Calculated results with some random noise added

With approximate HSE06, we obtain for interstitially diffusing La in the +3 charge state in HfO2 in P21/c (monoclinic) (remark: In r2SCAN a form with the displaced host atom further from the guest, or the host further rearranged, lies up to 0.1 eV below the lowest compact form) a diffusion barrier (along [1 1 0]) of 2.41 eV.